Approximate values: calculated results with some random noise added.

Note that the approximate r2SCAN minimum segregation energy for Zr solute in Cu at 500 K is -1.26 eV.
Estimated minimum segregation energy for K solute in Ta at 800 K (approximate r2SCAN): about -2.33 eV.
This section concerns Cr solute in W at 500 K, whose minimum segregation energy in approximate r2SCAN is about -0.70 eV.
With the approximate r2SCAN functional, the minimum segregation energy for P solute in Ir at 800 K works out to about -2.31 eV.
At the approximate r2SCAN level, the minimum segregation energy for Ir in Pt at 450 K is -0.3 eV.
Next is B solute in Ti at 800 K, where approximate r2SCAN puts the minimum segregation energy at -0.8 eV.
The short answer is that the approximate r2SCAN minimum segregation energy for Mo solute in Ag at 850 K is -0.07 eV.
Turning to Mo solute in Ti at 550 K, the approximate r2SCAN minimum segregation energy amounts to about -0.68 eV.
Approximate r2SCAN | Nb solute in Cu at 500 K | minimum segregation energy | about -0.91 eV
In approximate r2SCAN, the minimum segregation energy associated with Ga solute in Ir at 400 K is about -1.16 eV.
For a system consisting of B solute in Co at 700 K, the approximate r2SCAN minimum segregation energy is about -2.45 eV.
The short answer is that the approximate r2SCAN minimum segregation energy for Nb in Rh at 650 K is -0.03 eV.
The minimum segregation energy for Cu solute in Ag at 700 K, according to approximate r2SCAN, is -0.35 eV.
The minimum segregation energy obtained with approximate r2SCAN for Bi solute in Pd at 700 K is about -0.5 eV.
The approximate r2SCAN minimum segregation energy for Co solute in Al at 850 K is -1.09 eV.
